Properties predicted by machine learning for possibly hypothetical materials (not first-principles results):

| compound | symmetry | system | method | remark | result |
|---|---|---|---|---|---|
| amorphous Si–La–O–N (22.1 at.% Si, 16 at.% La, 49.6 at.% O and 12.4 at.% N) | - | - | an ML model of a learned potential | - | mass density (ρ) 4.43 g/cm^3 |
| amorphous Sb36B13Te30Se21 | - | - | ML-r2SCAN with HSE06's shift | a learned potential made the glass; this method failed a lab check | predicted Tauc-plot optical bandgap 0.89 eV |
| KUF5 | No. 57 | - | ML-r2SCAN+U | - | predicted bandgap 2.03 eV |
| RhSbP | P21/c | Ge on P's site | ML-HSE06 hybrid DFT | further charges may be stable | (0/−1) CTL above the VBM 0.00 eV |
| orthorhombic dicalcium stannide | - | Li incorporated on the Ca sublattice (Li_Ca) | ML-HSE06 hybrid DFT | further charges may be stable | (0/−1) CTL above the VBM 0.00 eV |
| C11H8O4 | No. 102 | - | ML-r2SCAN+rVV10 | - | CBM effective mass 6.1 m₀ |
| AlVO4 (aluminum orthovanadate) | No. 12 | - | ML-r2SCANh | - | high-frequency dielectric constant 4.45 |
| HfNb3 on amorphous Al2O3 | - | - | ML-r2SCAN meta-GGA | a learned potential made the glass; this method failed a lab check | eWF 3.76 eV |
| NbSe2(0001) (P6_3/mmc) contact on InF3(10-14) (R-3c) | - | - | ML-r2SCAN+rVV10 with HSE06 band edges | this method failed a lab check | Schottky barrier height for electrons 1.65 eV |
| YFe3RhAs12 | No. 148 | temperature: 300 | ML-r2SCAN meta-GGA | - | isotopically pure average lattice thermal conductivity at 300 K (r2SCAN, BTE) 1.68 W/m·K |
| CeO2(110) (fluorite type)–Cu(111) interface | - | - | ML-r2SCAN+rVV10 | this method failed a lab check | interfacial cleavage energy 1.22 J/m2 |
| AgBiS2 (silver bismuth sulphide) | No. 123 | (112) surface plane | ML-r2SCAN+rVV10 | - | specific surface energy 0.45 J/m2 |
| Fe3CoCu2Sb2TeO14 | No. 150 | - | ML-r2SCAN+U and HSE06 | - | high-frequency dielectric constant 4.81 |
| CsSr4LiTi3O11 | No. 5 | (11-1) surface plane, from the bulk band edges | ML-r2SCAN meta-GGA | - | ionization potential (IP) 4.62 eV |
| PbTiO3/BaTiO3 on SrTiO3(001) | - | - | an ML model of a dielectric-dependent hybrid + spin-orbit coupling | this method failed a lab check | valence band offset Ev(PbTiO3) − Ev(BaTiO3) 0.89 eV |
| Fm-3m LiF(100) on Fm-3m Au(100), fit 4 | - | - | ML-r2SCAN+rVV10 | this method failed a lab check | work of separation (WoS) 0.47 J/m2 |
| Cs4SeF2 | No. 63 | Cs-site vacancy (V_Cs) | ML-DD-RSH-CAM | further charges may be stable | (+1/0) CTL above the VBM 0.78 eV |
| LiGeVO4 | No. 74 | - | ML-r2SCAN meta-GGA | - | formation energy -2.29 eV/atom |
| LaOs2/diamond(100) | - | - | ML-r2SCAN with HSE06 band edges | this method failed a lab check | Schottky barrier height for electrons 4.03 eV |
| VAg3GeTeSe6 | C2/c | interstitial Se | ML-HSE06 hybrid DFT | further charges may be stable | (0/−1) CTL above the VBM 0.85 eV |
| monolayer WSi2N4/Pb(110) interface | - | - | ML-r2SCAN+rVV10 with HSE06 band edges | this method failed a lab check | Schottky barrier height for electrons 0.63 eV |
| Cs4ThCdBr9F | No. 156 | - | ML-HSE06 hybrid DFT | - | predicted bandgap 4.47 eV |
| LaI3 (lanthanum(III) iodide) | No. 63 | (010) surface plane | ML-r2SCAN+rVV10 | - | ionization potential (IP) 6.32 eV |
| AuAlSe2 | P42/m | - | ML-r2SCAN and r2SCAN+rVV10 | - | static dielectric constant 6.12 |